# Properties predicted by machine learning for real and hypothetical materials (not simulated directly)

ML-r2SCAN run on Nd₂CuTiO₆ (space group P2₁/c) (remark: 4f moments left out) finished: net spin moment = 0.00 μB/atom